Rough figures, taken from calculations and perturbed at random

{"formula": "monoclinic zirconium(IV) oxide", "case": "pair made of Sr at the Zr position and F at the O position", "xc": "approximate HSE06", "remark": "the host may rearrange around Sr_Zr(0)", "binding energy Eb for neutral pair from neutral constituents (positive = bound) [eV]": 3.53}
{"formula": "diamond cubic Si", "sg": "Fd-3m", "case": "Au on Si's site next to Ge on Si's site", "xc": "approximate HSE06", "binding energy Eb for Au_Si⁻ + Ge_Si⁰ → (Au_Si–Ge_Si)⁻ (positive = bound) [eV]": -0.05}
{"formula": "4H-carborundum", "case": "pair made of a F interstitial and B at the Si position", "xc": "approximate HSE06", "remark": "B_Si–F_i can rearrange into a lower defect; at or just beyond a band edge in HSE06", "(+/0) CTL below the CBM [eV]": 3.29}
{"formula": "diamond-cubic germanium", "sg": "Fd3̄m", "case": "pair made of an O interstitial and an O interstitial", "xc": "approximate HSE06", "binding energy Eb for Fermi energy at mid-gap (positive = bound) [eV]": 0.39}
{"formula": "wurtzite gallium mononitride", "case": "pair made of a Li interstitial and Mn at the Ga position", "xc": "approximate HSE06", "binding energy Eb for Mn_Ga⁻ + Liᵢ⁺ → (Mn_Ga–Liᵢ)⁰ (positive = bound) [eV]": 0.28}
{"formula": "zinc-blende GaAs", "sg": "F-43m", "case": "Zn on Ga's site next to a vacancy of As", "xc": "approximate HSE06", "remark": "v_As can rearrange into a lower defect", "binding energy Eb for Fermi energy at mid-gap (positive = bound) [eV]": 0.69}
{"formula": "beta-trisilicon tetranitride", "sg": "P6₃/m", "case": "pair made of a Si monovacancy and C at the Si position", "xc": "approximate HSE06", "remark": "the host may rearrange around C_Si–v_Si(-1); the host may rearrange around C_Si–v_Si(-2); C_Si–v_Si can rearrange into a lower defect", "(−/2−) CTL above the VBM [eV]": 2.18}
{"formula": "diamond (carbon)", "case": "Mg on a lattice site", "xc": "approximate HSE06", "(+/0) CTL above the VBM [eV]": 1.12}